A fitted model's guesses for possibly hypothetical materials (not calculations)

ML-PBEsol with spin–orbit coupling run on Hf3Ta3Al3Si3C2 in I4/mmm finished: electron-phonon resistivity at 300 K = 49 uOhm cm